Estimated by a model fitted to DFT

- cobalt disilicide (110) [Fm-3m]/rubidium oxide (110) [Fm-3m]: ML-r2SCAN+rVV10 (remark: this method failed a lab check: work of separation) ideal work of separation (W<sub>sep</sub>) 1.1 J m-2